Predictions of a model fitted to DFT (not calculations).

Compound & Functional & Remark & Result \\
\hline
film of orthorhombic SiSe2(100) on orthorhombic K2PtS2(013), coincidence cell 2 & ML-r2SCAN+rVV10 with HSE06 band edges & - & hole barrier from SiSe2 into K2PtS2 -1.68 eV \\
film of cubic KCl(100) on cubic BP(110) & ML-r2SCAN+rVV10 with HSE06 band edges & - & hole barrier from KCl into BP -1.31 eV \\
film of hexagonal BN(0001) on hexagonal BaAgSb(10-10) & ML-r2SCAN+rVV10 with HSE06 band edges & - & hole barrier from BN into BaAgSb -3.69 eV \\
Fm-3m GeTe(111) on R-3m RbNdS2(0001) & ML-r2SCAN+rVV10 with HSE06 band edges & 4f levels left out & hole barrier from GeTe into RbNdS2 0.27 eV \\
film of monoclinic MgWO4(110) on cubic PbS(100) & ML-r2SCAN+rVV10 with HSE06 band edges & - & hole barrier from MgWO4 into PbS -4.00 eV \\
film of hexagonal WS2(0001) on cubic BaSnO3(100) & ML-r2SCAN+rVV10 with HSE06 band edges & - & hole barrier from WS2 into BaSnO3 1.13 eV \\
film of cubic SiGe(110) on monoclinic NdSe2(100) & ML-r2SCAN+rVV10 with HSE06 band edges & 4f levels left out & hole barrier from SiGe into NdSe2 0.35 eV \\
film of tetragonal Dy2O2Te(103) on tetragonal CuBSe2(101), coincidence cell 2 & ML-r2SCAN+rVV10 with HSE06 band edges & 4f levels left out & hole barrier from Dy2O2Te into CuBSe2 -0.14 eV \\
film of apatite Ca5P3O12F(10-11) on hexagonal WSe2(0001) & ML-r2SCAN+rVV10 with HSE06 band edges & - & hole barrier from Ca5P3O12F into WSe2 -2.22 eV \\
film of monoclinic TiS3(10-1) on tetragonal HfO2(101) & ML-r2SCAN+rVV10 with HSE06 band edges & - & hole barrier from TiS3 into HfO2 2.76 eV \\
film of tetragonal GeO2(100) on cubic RuSi(110) & ML-r2SCAN+rVV10 with HSE06 band edges & - & hole barrier from GeO2 into RuSi -3.37 eV \\
film of cubic BeS(110) on monoclinic ZrS3(001) & ML-r2SCAN+rVV10 with HSE06 band edges & - & hole barrier from BeS into ZrS3 -0.32 eV \\
film of cubic InAs(110) on cubic SrCl2(110) & ML-r2SCAN+rVV10 with HSE06 band edges & - & hole barrier from InAs into SrCl2 3.29 eV \\
film of cubic PbS(100) on cubic ZnSe(100) & ML-r2SCAN+rVV10 with HSE06 band edges & - & hole barrier from PbS into ZnSe 0.52 eV \\
P3121 GeO2(10-11) on I-42d AgAlSe2(101) & ML-r2SCAN+rVV10 with HSE06 band edges & - & hole barrier from GeO2 into AgAlSe2 -3.21 eV \\
film of orthorhombic AgCu2PS4(010) on tetragonal K2HgO2(101) & ML-r2SCAN+rVV10 with HSE06 band edges & - & hole barrier from AgCu2PS4 into K2HgO2 -0.77 eV \\
film of trigonal La2O3(0001) on cubic LaN(100) & ML-r2SCAN+rVV10 with HSE06 band edges & - & hole barrier from La2O3 into LaN -2.50 eV \\
I41/amd ScPO4(110) on F-43m SiGe(110), fit 2 & ML-r2SCAN+rVV10 with HSE06 band edges & - & hole barrier from ScPO4 into SiGe -4.77 eV \\
Fm-3m NaI(100) on P63/mmc BaAgSb(10-12) & ML-r2SCAN+rVV10 with HSE06 band edges & - & hole barrier from NaI into BaAgSb -3.39 eV \\
Fm-3m BaSe(100) on P4/nmm LaOCl(001) & ML-r2SCAN+rVV10 with HSE06 band edges & - & hole barrier from BaSe into LaOCl 2.87 eV \\
P-3m1 BaMg2As2(0001) on Fddd Ag2SO4(011) & ML-r2SCAN+rVV10 with HSE06 band edges & - & hole barrier from BaMg2As2 into Ag2SO4 2.06 eV \\
film of monoclinic Y2SiO5(20-1) on BaCaSi(100) (Pnma) & ML-r2SCAN+rVV10 with HSE06 band edges & - & hole barrier from Y2SiO5 into BaCaSi -4.79 eV \\
film of trigonal Tm2O2S(0001) on cubic Si(111), coincidence cell 2 & ML-r2SCAN+rVV10 with HSE06 band edges & 4f levels left out & hole barrier from Tm2O2S into Si -2.55 eV \\
film of tetragonal SrWO4(101) on rhombohedral LaAlO3(01-12) & ML-r2SCAN+rVV10 with HSE06 band edges & - & hole barrier from SrWO4 into LaAlO3 -1.94 eV \\
film of rhombohedral GaF3(0001) on hexagonal MoSe2(0001) & ML-r2SCAN+rVV10 with HSE06 band edges & - & hole barrier from GaF3 into MoSe2 -6.53 eV \\
Fm-3m MgO(100) on I41/amd TbVO4(100) & ML-r2SCAN+rVV10 with HSE06 band edges & 4f levels left out & hole barrier from MgO into TbVO4 1.53 eV \\
film of cubic NaCl(100) on tetragonal SnO2(101) & ML-r2SCAN+rVV10 with HSE06 band edges & - & hole barrier from NaCl into SnO2 -0.31 eV \\
F-43m ErAuSn(110) on P63mc ZnO(11-20) & ML-r2SCAN+rVV10 with HSE06 band edges & 4f levels left out & hole barrier from ErAuSn into ZnO 2.63 eV \\
film of cubic KBr(100) on cubic SrTiO3(110) & ML-r2SCAN+rVV10 with HSE06 band edges & - & hole barrier from KBr into SrTiO3 -0.13 eV \\
film of cubic ErAuSn(110) on cubic CdF2(111) & ML-r2SCAN+rVV10 with HSE06 band edges & 4f levels left out & hole barrier from ErAuSn into CdF2 5.07 eV \\
film of chalcopyrite CuInTe2(110) on hexagonal WSe2(0001) & ML-r2SCAN+rVV10 with HSE06 band edges & - & hole barrier from CuInTe2 into WSe2 0.17 eV \\
film of cubic GaSb(100) on monoclinic BiVO4(010) & ML-r2SCAN+rVV10 with HSE06 band edges & - & hole barrier from GaSb into BiVO4 3.08 eV \\